Within ML-DFT-r2SCAN, BaCaPt4 (space group Pbam) is found to have a wavelength (dip in reflectance) of 440 nm.
LaNiMg2Y (space group Imm2) was studied in ML-DFT-r2SCAN, where its wavelength (dip in reflectance) equals 530 nm.